Machine-learning estimates, not calculations

* anatase TiO2, phosphorus–vacancy pair moving on the oxygen sublattice, q=-1: ML-r²SCAN migration barrier 2.77 eV
* HfZrO4 in Pc, Al on Zr's site next to a vacancy of Hf, an ordered alloy: surrogate HSE pair binding energy for Fermi level at the host's own trapped hole's level (isolated defects minus complex) 0.84 eV
* monoclinic ZrO2 in P21/c, B on Zr's site next to N on O's site: estimated HSE pair binding energy for (B_Zr–N_O)^+6 from B_Zr^+1 + N_O^+5 (isolated defects minus complex) 3.64 eV
* C in Fd-3m, Al on C's site next to Ru on C's site: estimated HSE pair binding energy for (Al_C–Ru_C)^+1 from Al_C^-1 + Ru_C^+2 (isolated defects minus complex) 2.7 eV
* SiC in F-43m, S migration by the interstitial mechanism, 3C, charge -2: estimated r²SCAN migration barrier 1.78 eV
* wurtzite ZnO in P63mc, F on O's site next to interstitial Li: ML-HSE pair binding energy for (F_O–Li_i)^+2 from F_O^+1 + Li_i^+1 (isolated defects minus complex) -0.54 eV
* rhombohedral LiTaO3, beryllium diffusing interstitially, q=+2: ML-predicted HSE migration barrier 1.21 eV
* 2H-MoS2 in P63/mmc, Re on Mo's site next to Te on S's site: estimated HSE (remark: shallow levels aren't counted) (+1/0) CTL above the VBM 0.99 eV
* rutile SnO2, complex of substitutional tellurium on the oxygen site and substitutional scandium on the tin site (Te_O–Sc_Sn): surrogate HSE (remark: shallow levels aren't counted) (0/−1) CTL above the VBM 1.83 eV
* ZnSe in F-43m, As migration by the interstitial mechanism, zinc-blende, charge +2: surrogate r²SCAN migration barrier 0.62 eV
* tetragonal SrTiO3, complex of a hydrogen interstitial defect and a carbon interstitial defect (H_i–C_i): ML-estimated HSE pair binding energy for (C_i–H_i)^+2 from C_i^+1 + H_i^+1 (isolated defects minus complex) 0.17 eV
* rutile GeO2 in P42/mnm, La on Ge's site next to Sn on Ge's site: estimated HSE pair binding energy for (La_Ge–Sn_Ge)^+2 from La_Ge^+2 + Sn_Ge^0 (isolated defects minus complex) 0.06 eV
* α-SnO in P4/nmm, tetragonal, complex of substitutional zinc on the tin site and substitutional carbon on the oxygen site (Zn_Sn–C_O): ML-HSE pair binding energy for Fermi level in the middle of the gap (isolated defects minus complex) 2.08 eV
* zincblende GaAs, manganese diffusing interstitially, q=+3: ML-estimated r²SCAN migration barrier 0.87 eV
* beta-Si3N4, complex of substitutional barium on the silicon site and substitutional aluminum on the silicon site (Ba_Si–Al_Si): ML-predicted HSE pair binding energy for neutral pair from neutral constituents (isolated defects minus complex) 1.05 eV
* BN in F-43m, C on N's site next to Mg on B's site: surrogate HSE pair binding energy for neutral pair from neutral constituents (isolated defects minus complex) 1.14 eV
* wurtzite GaN in P63mc, hexagonal, complex of substitutional yttrium on the gallium site and substitutional lithium on the gallium site (Y_Ga–Li_Ga): estimated HSE pair binding energy for (Li_Ga–Y_Ga)^-2 from Li_Ga^-2 + Y_Ga^0 (isolated defects minus complex) 0.16 eV
* diamond-cubic Ge in Fd-3m, cubic, complex of gallium at a substitutional site and barium at a substitutional site (Ga_Ge–Ba_Ge): ML-predicted HSE (remark: shallow levels aren't counted) (+1/0) CTL above the VBM 0.23 eV
* 2H-WSe2 in P63/mmc, hexagonal, complex of a vacancy on the tungsten sublattice and substitutional manganese on the tungsten site (V_W–Mn_W): estimated HSE (remark: shallow levels aren't counted) (0/−1) CTL above the VBM 0.43 eV
* cubic magnesium oxide (MgO) in Fm-3m, cubic, complex of a nitrogen interstitial defect and substitutional tin on the magnesium site (N_i–Sn_Mg): surrogate HSE pair binding energy for neutral pair from neutral constituents (isolated defects minus complex) 2.5 eV
* bixbyite Y2O3, arsenic diffusing interstitially, q=+1: ML-HSE migration barrier 1.16 eV
* monoclinic HfO2 in P21/c, N on O's site next to Te on O's site: ML-predicted HSE pair binding energy for (N_O–Te_O)^-3 from N_O^-1 + Te_O^-2 (isolated defects minus complex) 0.03 eV
* α-Al2O3 in R-3c, rhombohedral, complex of a sodium interstitial defect and substitutional titanium on the aluminum site (Na_i–Ti_Al): ML-predicted HSE (remark: shallow levels aren't counted) (0/−2) CTL above the VBM 7.86 eV
* α-quartz SiO2 in P3221, Cd on Si's site next to interstitial F: estimated HSE pair binding energy for (Cd_Si–F_i)^0 from Cd_Si^0 + F_i^0 (isolated defects minus complex) 1.42 eV